Surrogate-model predictions

1. zircon (ZrSiO4), nearest-neighbour pair of the Sr_Zr substitutional defect and Mg on the Zr sublattice: estimated HSE06 (remark: shallow levels aren't counted) ε(+1/0) − E_V 0.33 eV
2. zinc-blende GaP, Be on Ga's site next to a vacancy of Ga: surrogate HSE06 (remark: shallow levels aren't counted) E(-2/-3) − E_VBM 1.08 eV
3. monoclinic HfO2, N on O's site next to interstitial Be: ML-estimated HSE06 (remark: shallow levels aren't counted) thermodynamic +5/+4 level above the valence band 1 eV
4. c-BN, Ba_B-F_i complex: estimated HSE06 (remark: shallow levels aren't counted) +2/+1 charge-state transition energy above the VBM 0.54 eV
5. 4H-SiC in P63mc, Cu_i-Fe_i complex: ML-estimated HSE06 (remark: shallow levels aren't counted) +2/+1 ionization level above the VBM 1.5 eV
6. zinc-blende GaAs, Ge_Ga-N_i pair: ML-estimated HSE06 (remark: shallow levels aren't counted) ε(+1/0) − E_V 0.21 eV
7. monoclinic ZrO2, Be in place of one Zr atom paired with C substituting for Zr: surrogate HSE06 (remark: shallow levels aren't counted) -4/-6 thermodynamic level (from VBM) 5.2 eV
8. germanium, one Pt atom in place of a host Ge atom with interstitial Li as its nearest neighbour: ML-HSE06 (remark: shallow levels aren't counted) thermodynamic charge transition level (+1/0) from the valence band 0.19 eV